| crystal | space group | system | functional | remark | result |
|---|---|---|---|---|---|
| PdMnF6 | P-1, triclinic | - | ML-r2SCAN meta-GGA | - | estimated band gap 0.6 eV |
| NaPrTiO4 (100) | P4/nmm, tetragonal | from the bulk band edges | ML-r2SCAN meta-GGA | 4f levels left out | E_vac − E_VBM 5.1 eV |
| amorphous Zr46Te31Ni23 oxide | - | - | ML-r2SCAN+rVV10 | a learned potential made the glass | dens. 5.4 g/cm^3 |
| C16H22N2O20P4Mg3 | P-1, triclinic | - | ML-r2SCAN+rVV10 | - | electron band mass 14 mₑ |
| Zr2CoRhSb2 | Pm | (103) surface | ML-r2SCAN meta-GGA | - | surface energy σ 1.8 J/m^2 |
| amorphous As77Ta13Al10 oxide | - | - | an ML model of a learned potential | - | dens. 4.0 g/cm^3 |
| YAg8In7Te8Se8 | P1, triclinic | - | ML-HSEsol | - | estimated band gap 1.1 eV |
| Al3Co8Ru8Rh | I4/mmm, tetragonal | - | ML-r2SCAN meta-GGA | - | bulk modulus B_0 226 GPa |
| Cu3VTeS3 | R3m, rhombohedral | - | ML-r2SCAN meta-GGA | - | effective mass of holes 0.6 mₑ |
| CaTi2Ga4 | I4/mmm, tetragonal | migration of the gallium interstitial, path: the easiest | ML-r2SCAN on a learned potential's paths | - | migration barrier 0.3 eV |
| CaRh2Ge | P63/mmc, hexagonal | - | ML-r2SCAN meta-GGA | - | shear modulus of elasticity 46 GPa |
| a-TiGeON (23 at.% Ti, 14.1 at.% Ge, 40.3 at.% O and 22.6 at.% N) | - | - | ML-r2SCAN meta-GGA | a learned potential made the glass | energy of formation -1.9 eV/atom |
| amorphous scandium aluminum silicon titanium oxide (Sc0.42Al0.38Si0.12Ti0.08O1.6) | - | - | ML-r2SCAN meta-GGA | a learned potential made the glass | energy of formation -3.3 eV/atom |
| Re3Pd4 | I4/mmm | - | ML-r2SCAN meta-GGA | - | shear modulus of elasticity 119 GPa |
| SrCo2Sn2 (001) | I4/mmm, tetragonal | - | ML-RPBE | - | DFT-RPBE CO adsorption energy -0.8 eV |
| Co2InAlO6 | R3, rhombohedral | - | ML-r2SCAN+U+rVV10 and HSE06 | - | high-frequency relative permittivity 5.0 |